Sr7HfN6 in Pbcn, (110) surface, from the bulk band edges | ML-r2SCAN | electron affinity: 0.7 eV
orthorhombic MgCrIrS4 in Imma, #74, (011) surface plane, from the bulk band edges | ML-r2SCAN+rVV10 | electron affinity: 3.7 eV
orthorhombic La2ZrO5 in Pnma, #62, (001) surface plane, from the bulk band edges | ML-HSE06 | electron affinity: 0.8 eV
Au3SnP7 in P21/m, (010) surface, from the bulk band edges | ML-r2SCAN | electron affinity: 4.4 eV
rhombohedral AgGaO(SO4) in R-3m, #166, (01-18) surface plane, from the bulk band edges | ML-r2SCAN | electron affinity: 4.2 eV
monoclinic Sr2CoSi2O7 in C2/c, #15, (241) surface plane, from the bulk band edges | ML-HSE06 | electron affinity: 1.5 eV
orthorhombic Ca3InN3 in Cmcm, #63, (001) surface plane, from the bulk band edges | ML-r2SCAN | electron affinity: 3.1 eV
orthorhombic Cs4MgIn2As4 in Pccm, #49, (010) surface plane, from the bulk band edges | ML-HSE06 | electron affinity: 0.7 eV